Estimated by a model fitted to DFT

ML-predicted HSE06 gives the V_Hf-O_i pair in ferroelectric orthorhombic HfO2 a charge-neutral pair binding energy of 2.22 eV.